1. cubic barium sulfide (100) on a cubic indium antimonide (110) substrate, lattice match 2: ML-r²SCAN+rVV10 shortest nearest-neighbor distance across the interface 2.69 Å